Surrogate-model predictions

At the estimated r²SCAN+rVV10 level, cubic PbS(100)/orthorhombic PdSe2(001) shows a work of separation of 0.46 J m⁻². At the estimated r²SCAN+rVV10 level, TiSi2(010) [Cmcm]/trirutile MgSb2O6(001) (remark: this method failed a lab check: work of separation) shows a work of separation of 3.95 J m⁻². At the estimated r²SCAN+rVV10 level, a Ce(001) coating on K-terminated KMgF3(001) (cubic perovskite structure) (remark: this method failed a lab check: a work of adhesion's change between two substrates) shows a work of separation of 0.47 J m⁻². According to estimated r²SCAN+rVV10, antiperovskite Ti3InN(100)/cubic BaS(100) (remark: this method failed a lab check: work of separation) has a work of separation of 0.87 J m⁻². At the estimated r²SCAN+rVV10 level, an Ir(001) coating on Zr-terminated CaZrO3(010) (orthorhombic perovskite structure) (remark: this method failed a lab check: a work of adhesion's change between two substrates) shows a work of separation of 1.84 J m⁻². At the estimated r²SCAN+rVV10 level, tetragonal Fe2B(001)/monoclinic Ni3Sn4(100) shows a work of separation of 3.25 J m⁻². At the estimated r²SCAN+rVV10 level, cubic Ba2MgWO6(100)/orthorhombic ZnSb(100) shows a work of separation of 0.55 J m⁻². At the estimated r²SCAN+rVV10 level, P63/m Ti3Se4(10-10) on P42/nmc ZrO2(101) (remark: this method failed a lab check: work of separation) shows a work of separation of 1.32 J m⁻². According to estimated r²SCAN+rVV10, cubic BaNbO3(100)/CsCl-type TmTl(110) has a work of separation of 1.91 J m⁻². At the estimated r²SCAN+rVV10 level, CsCl-type SmRh(110)/MoSi2-type TaNi2(001) shows a work of separation of 3.4 J m⁻². According to estimated r²SCAN+rVV10, Fm-3m PbSe(100) on Fm-3m GeTe(100) has a work of separation of 0.6 J m⁻². At the estimated r²SCAN+rVV10 level, cubic FeNi3(110)/orthorhombic Sr2PdO3(001) (remark: this method failed a lab check: work of separation) shows a work of separation of 1.79 J m⁻². At the estimated r²SCAN+rVV10 level, B2 YAg(111)/fcc Co(111) shows a work of separation of 2.85 J m⁻². According to estimated r²SCAN+rVV10, Fm-3m Co(100) on I-42d AgAlTe2(110) (remark: this method failed a lab check: work of separation) has a work of separation of 1.58 J m⁻². At the estimated r²SCAN+rVV10 level, P6/mmm TaB2(10-11) on P2/c ZnWO4(010) (remark: this method failed a lab check: work of separation) shows a work of separation of 0.82 J m⁻². According to estimated r²SCAN+rVV10, P213 PtAl(100) on Fm-3m Pt(110) has a work of separation of 3.77 J m⁻².